Estimates, from a fitted model

For each compound: ML-estimated electron affinity [eV]; ML-estimated static permittivity; ML-estimated melting temperature [K]; ML-estimated polycrystalline bulk modulus [GPa]; ML-estimated high-frequency dielectric constant
Cs0.8Rb0.2Au is 1.62 8.7 821 16.2 6.3
SnH₆I₃NO is 3.36 9.2 522 12.2 4.12
Li₂KAs is 1.74 11.0 1074 22.2 5.8
Sr₃SbAs is 1.66 18.7 1660 36.0 8.4
SO is 3.61 4.35 289 9.1 3.18
Pd0.06Pt0.94F4 is 6.82 4.69 605 32.4 3.21
BaNa₅N₂SnBr₃ (Pm-3m, No. 221) is 1.58 10.7 928 27.3 3.84
SrH5N2GeBr3 is 2.39 7.7 635 17.9 3.44
SnSm₄NaSe₃N₃ is 2.78 22.9 1695 75 7.6
EuBP2 is 3.63 14.2 1524 69 10.6
Cu₀.₆₄Te₀.₃₆ is 3.45 14.1 1198 70 11.6
LiZn2Al(CN2)4 is 2.06 6.5 1054 58 3.16
SnH6CNF3 is 2.39 7.1 398 15.5 2.56
CdH2B2ClN3 is 3.07 7.2 905 40.4 3.27
InCs is 1.35 14.0 744 12.6 11.9
InP₀.₃₄Sb₀.₆₆ is 4.25 15.8 899 55 13.3